Compound & Space group & System & Method & E_form [eV] \\
\hline
ZnSn(BO₃)₂ & R3̄ & neutral vacant Sn site, under tin-rich conditions & ML-r2SCAN & 12.0 \\
Zr₃Mn₃C & P6̄ & neutral vacant Zr site, under zirconium-rich conditions & ML-r2SCAN & 3.7 \\
Sc₂Hg₃Si₂ & Pbam & neutral vacant Hg site, under mercury-rich conditions & ML-r2SCAN & 0.2 \\
In2ZrSe3 & P-3m1 & neutral Se vacancy, Se-rich & ML-r2SCAN & 2.9 \\
ordered PtSe₀.₅S₁.₅ & P6̄m2 & neutral vacant Se site, under selenium-rich conditions & ML-r2SCAN+rVV10 & 2.1 \\
Cd4S7 & R3 & neutral S vacancy, S-rich & ML-r2SCAN+D4 & 0.5 \\
Zn₂LuSbO₆ & R3 & neutral vacant O site, under oxygen-rich conditions & ML-r2SCAN & 4.0 \\
Ca4MgIn5 & P4/mmm & neutral Ca vacancy, Ca-rich & ML-r2SCAN & 1.7 \\
LiCrZrS₄ & Imma & neutral vacant S site, under sulfur-rich conditions & ML-r2SCAN & 3.2 \\
Ca₇PbSe₆S₂ & P4/mmm & neutral vacant S site, under sulfur-rich conditions & ML-r2SCAN+rVV10 & 4.8 \\
NiTiF₆ & I4/mmm & neutral vacant F site, under fluorine-rich conditions & ML-r2SCAN+U & 5.0 \\
Mg₂Au₉Zn & P4/mmm & neutral vacant Mg site, under magnesium-rich conditions & ML-r2SCAN & 1.8 \\
Zr₃TaN₂ & Cmcm & neutral vacant N site, under nitrogen-rich conditions & ML-r2SCAN & 3.8 \\
Au5In4Sn & I4/m & neutral Sn vacancy, Sn-rich & ML-r2SCAN & 0.5 \\
Cu2GaRhO4 & P-3m1 & neutral O vacancy, O-rich & ML-r2SCAN+U & 3.9 \\
SrPdF₆ & R3̄ & neutral vacant F site, under fluorine-rich conditions & ML-r2SCAN & 2.8 \\